Properties predicted by machine learning.

the junction between InAs and In0.9375Ga0.0625As0.1875P0.8125, strained to InP (110) was studied in ML-HSE06+SOC (remark: this method failed a lab check), where its hole barrier from the first layer into the second equals 0.52 eV. Within ML-HSE06+SOC, the junction between Ga0.625In0.375N and Al0.8125In0.1875N, strained to GaN (0001) (remark: this method failed a lab check) is found to have a hole barrier from the first layer into the second of 0.68 eV. the junction between GaP0.5625As0.4375 and GaP, strained to Al0.5625Ga0.4375P (001) was studied in ML-HSE06+SOC (remark: this method failed a lab check), where its hole barrier from the first layer into the second equals 0.33 eV. Within ML-HSE06+SOC, Si0.90625Ge0.09375/Si on Si0.75Ge0.25(001) (remark: this method failed a lab check) is found to have a hole barrier from the first layer into the second of 0.05 eV. Within ML-HSE06+SOC, the junction between AlSb0.9375As0.0625 and InP, strained to GaSb (001) (remark: this method failed a lab check) is found to have a hole barrier from the first layer into the second of 0.40 eV. the junction between In0.4375Ga0.5625As0.6875Sb0.3125 and InP0.75As0.25, strained to MgSe (110) was studied in ML-HSE06+SOC (remark: this method failed a lab check), where its hole barrier from the first layer into the second equals 0.68 eV. Within ML-HSE06+SOC, the junction between In0.75Al0.1875Ga0.0625As and In0.6875Al0.3125As0.9375Sb0.0625, strained to InAs (001) (remark: this method failed a lab check) is found to have a hole barrier from the first layer into the second of -0.02 eV. the junction between GaSb0.5As0.5 and Ge0.125Si0.875, strained to Si0.875Ge0.125 (001) was studied in ML-HSE06+SOC (remark: this method failed a lab check), where its hole barrier from the first layer into the second equals 0.95 eV. the junction between Ga0.8125In0.1875N and Ga0.875Al0.125N, strained to Al0.1875Ga0.8125N (0001) was studied in ML-HSE06+SOC (remark: this method failed a lab check), where its hole barrier from the first layer into the second equals 0.35 eV. Within ML-HSE06+SOC, the junction between GaSb0.4375As0.5625 and ZnSe0.9375S0.0625, strained to InAs0.8125Sb0.1875 (001) (remark: this method failed a lab check) is found to have a hole barrier from the first layer into the second of 0.97 eV. Within ML-HSE06+SOC, Cd0.1875Mg0.8125S0.6875Se0.3125/GaAs on AlAs(001) (remark: this method failed a lab check) is found to have a hole barrier from the first layer into the second of -1.92 eV. the junction between In0.375Ga0.625As0.3125P0.6875 and In0.5625Al0.4375As0.0625P0.9375, strained to GaAs (110) was studied in ML-HSE06+SOC (remark: this method failed a lab check), where its hole barrier from the first layer into the second equals 0.35 eV.